{"compound": "Bi2CoO4", "space_group": "P-1, triclinic", "method": "ML-r2SCAN+U+rVV10", "predicted smallest direct band-gap energy Eg,dir [eV]": 1.93}
{"compound": "Al4CdSn2P6S7", "space_group": "R3, rhombohedral", "method": "ML-r2SCAN", "predicted smallest direct band-gap energy Eg,dir [eV]": 1.87}
{"compound": "CaAlCr3VO8", "space_group": "P-1, triclinic", "method": "ML-r2SCAN+U", "predicted smallest direct band-gap energy Eg,dir [eV]": 1.48}
{"compound": "BaSrMgMoO6", "space_group": "P21/m, monoclinic", "method": "ML-HSE06", "predicted smallest direct band-gap energy Eg,dir [eV]": 3.52}
{"compound": "VBi22P7O25", "space_group": "P1, triclinic", "method": "ML-r2SCAN", "predicted smallest direct band-gap energy Eg,dir [eV]": 0.92}
{"compound": "H13C19Br3O4F2", "space_group": "P-1, triclinic", "method": "ML-r2SCAN+rVV10", "predicted smallest direct band-gap energy Eg,dir [eV]": 2.85}
{"compound": "C7H5CrN3O2", "space_group": "Pnma, orthorhombic", "method": "ML-r2SCAN+rVV10", "predicted smallest direct band-gap energy Eg,dir [eV]": 1.90}
{"compound": "Mn4AlIn4Ga3Hg4O20", "space_group": "P-1, triclinic", "method": "ML-r2SCAN", "predicted smallest direct band-gap energy Eg,dir [eV]": 0.55}
{"compound": "linarite (PbCu(SO4)(OH)2)", "method": "ML-r2SCAN+U+rVV10", "predicted smallest direct band-gap energy Eg,dir [eV]": 2.65}
{"compound": "Cs2NaRh3F12", "space_group": "C2", "method": "ML-r2SCAN", "predicted smallest direct band-gap energy Eg,dir [eV]": 1.47}
{"compound": "Bi3GaO6", "space_group": "P31m, trigonal", "method": "ML-HSE06", "predicted smallest direct band-gap energy Eg,dir [eV]": 3.35}
{"compound": "ISF", "space_group": "P4/nmm", "method": "ML-r2SCAN", "predicted smallest direct band-gap energy Eg,dir [eV]": 1.34}
{"compound": "Pr4Si2O7Se3", "space_group": "P-1", "method": "ML-r2SCAN", "remark": "4f levels left out", "predicted smallest direct band-gap energy Eg,dir [eV]": 2.78}
{"compound": "LiLaTe2", "space_group": "R-3m, rhombohedral", "method": "ML-HSE06", "predicted smallest direct band-gap energy Eg,dir [eV]": 2.57}
{"compound": "Co5H6N2O2S", "space_group": "P-1", "method": "ML-HSE06", "predicted smallest direct band-gap energy Eg,dir [eV]": 2.56}
{"compound": "Ti(SO3)2", "space_group": "P21/c, monoclinic", "method": "ML-HSE06", "predicted smallest direct band-gap energy Eg,dir [eV]": 3.28}
{"compound": "Ga2HfO5", "space_group": "I-42d", "method": "ML-r2SCAN", "predicted smallest direct band-gap energy Eg,dir [eV]": 3.85}
{"compound": "Ba2GeSe4", "space_group": "P21/m", "method": "ML-HSE06", "predicted smallest direct band-gap energy Eg,dir [eV]": 2.44}
{"compound": "ThSb2Te6Mo8W4Se12", "space_group": "Fdd2, orthorhombic", "method": "ML-HSE06", "predicted smallest direct band-gap energy Eg,dir [eV]": 0.95}
{"compound": "BiRhO3", "space_group": "Pna21", "method": "ML-HSE06", "predicted smallest direct band-gap energy Eg,dir [eV]": 2.14}
{"compound": "Sr4NiO6", "space_group": "Pmmn, orthorhombic", "method": "ML-HSE06", "predicted smallest direct band-gap energy Eg,dir [eV]": 2.43}
{"compound": "MnO(AsO4)", "space_group": "C2/c, monoclinic", "method": "ML-HSE06", "predicted smallest direct band-gap energy Eg,dir [eV]": 2.07}
{"compound": "Ag3TaTe3Se", "space_group": "Cmc21, orthorhombic", "method": "ML-r2SCAN+rVV10", "predicted smallest direct band-gap energy Eg,dir [eV]": 1.77}
{"compound": "La3GaO6", "space_group": "Cmc21, orthorhombic", "method": "ML-r2SCANh", "predicted smallest direct band-gap energy Eg,dir [eV]": 5.46}